Estimated by a model fitted to DFT

{"compound": "Im-3m Fe(100) on P63/mmc Be(0001)", "method": "estimated r2SCAN+rVV10", "work of separation [J/m²]": 4.17}
{"compound": "P-3m1 La2O3(01-11) on Cmc21 Mg2PN3(100)", "method": "estimated r2SCAN+rVV10", "work of separation [J/m²]": 1.78}
{"compound": "I4/mmm WSi2(001) on Fd-3m C(100)", "method": "estimated r2SCAN+rVV10", "remark": "this method failed a lab check: work of separation", "work of separation [J/m²]": 3.04}
{"compound": "Fe(110) on B-ended ReB2(0001) (rhenium diboride structure)", "method": "estimated r2SCAN+rVV10", "remark": "this method has passed no lab check, and failed one on pairs that react", "work of separation [J/m²]": 4.79}
{"compound": "Cmcm MgTi2O5(001) on Pm-3m Ca3PN(100)", "method": "estimated r2SCAN+rVV10", "work of separation [J/m²]": 1.94}
{"compound": "Hf (0001) deposited on N-terminated ε-Fe2N-structured Ta2N (−12−11)", "method": "estimated r2SCAN+rVV10", "remark": "this method has passed no lab check, and failed one on pairs that react", "work of separation [J/m²]": 4.89}
{"compound": "C49 ZrSi2 (021)/WC-type MoP (10-10)", "method": "estimated r2SCAN+rVV10", "work of separation [J/m²]": 2.17}
{"compound": "rhombohedral RbLaSe2 (0001)/rhombohedral Sr2NI (10-14)", "method": "estimated r2SCAN+rVV10", "work of separation [J/m²]": 0.22}
{"compound": "L12 NbRh3 (100)/cubic ZnS (110)", "method": "estimated r2SCAN+rVV10", "remark": "this method failed a lab check: work of separation", "work of separation [J/m²]": 2.28}
{"compound": "fcc Cu (111)/monoclinic Co2Al9 (101)", "method": "estimated r2SCAN+rVV10", "work of separation [J/m²]": 2.98}
{"compound": "cubic SrS (100)/cubic RuGe (100)", "method": "estimated r2SCAN+rVV10", "work of separation [J/m²]": 0.99}
{"compound": "I4/mmm NbPd3(112) on Pnma SrTa2O6(100)", "method": "estimated r2SCAN+rVV10", "remark": "this method failed a lab check: work of separation", "work of separation [J/m²]": 1.66}
{"compound": "SiO2 (101) [P41212]/rhombohedral CuAlO2 (11-20)", "method": "estimated r2SCAN+rVV10", "work of separation [J/m²]": 1.41}
{"compound": "fcc Ni (111)/α-Ga (100)", "method": "estimated r2SCAN+rVV10", "work of separation [J/m²]": 3.43}
{"compound": "trigonal Ta2C (0001)/monoclinic As2Te3 (100)", "method": "estimated r2SCAN+rVV10", "remark": "this method failed a lab check: work of separation", "work of separation [J/m²]": 3.02}
{"compound": "R-3c Al2O3(0001) on Fm-3m Li3Sb(111)", "method": "estimated r2SCAN+rVV10", "work of separation [J/m²]": 2.47}
{"compound": "F-43m AlAs(100) on P4/nmm LaOBr(001)", "method": "estimated r2SCAN+rVV10", "work of separation [J/m²]": 0.51}
{"compound": "Pm-3m ScAl3(111) on R-3c InF3(11-20)", "method": "estimated r2SCAN+rVV10", "remark": "this method failed a lab check: work of separation", "work of separation [J/m²]": 1.93}
{"compound": "hexagonal NbB2 (10-11)/tetragonal V8N (100)", "method": "estimated r2SCAN+rVV10", "work of separation [J/m²]": 5.71}
{"compound": "CuAu(101) on Pd2Si(11−21) (Fe2P structure)", "method": "estimated r2SCAN+rVV10", "remark": "this method has passed no lab check, and failed one on pairs that react", "work of separation [J/m²]": 2.66}
{"compound": "hexagonal Zn (10-10)/rhombohedral As (0001)", "method": "estimated r2SCAN+rVV10", "work of separation [J/m²]": 0.58}
{"compound": "RuAl (110) deposited on ilmenite-structured MgTiO3 (10−14)", "method": "estimated r2SCAN+rVV10", "remark": "this method failed a lab check: a work of adhesion's change between two substrates", "work of separation [J/m²]": 1.39}
{"compound": "fcc Co (110)/B2 ErMg (111)", "method": "estimated r2SCAN+rVV10", "work of separation [J/m²]": 3.34}
{"compound": "P4/mbm V3B2(110) on P21/m ZrTe3(001)", "method": "estimated r2SCAN+rVV10", "work of separation [J/m²]": 2.63}